Surrogate-model predictions

Crystal & Case & Functional & Result \\
\hline
alpha-quartz silica & Hf at the Si position next to P at the O position & ML-predicted HSE06 hybrid DFT & E_bind for (Hf_Si–P_O)[4+] formed from Hf_Si[0] + P_O[3+] + h⁺ (energy cost of separating the pair) 2.87 eV \\
rhombohedral lanthanum aluminate & Be at the La position next to Ti at the Al position & surrogate HSE06 hybrid DFT & E_bind for Fermi level at the valence band maximum (energy cost of separating the pair) 0.12 eV \\